Within ML-DFT-r2SCAN, monoclinic GaTaZrHf2Ge (space group Cm) is found to have a G of 93 GPa.